According to ML-DFT (r2SCAN), Ga3Ge7Te7Ir8 (Imm2) has a largest longitudinal d of 1.1 pC/N.
At the ML-DFT (r2SCAN) level, Ca11Sc14O32 (C2) shows a largest longitudinal d of 1.2 pC/N.
According to ML-DFT (r2SCAN), GeBa5S8 (P31m) has a largest longitudinal d of 15.6 pC/N.
At the ML-DFT (r2SCAN) level, Cu2SiO4 (I-42m) shows a largest longitudinal d of 2.5 pC/N.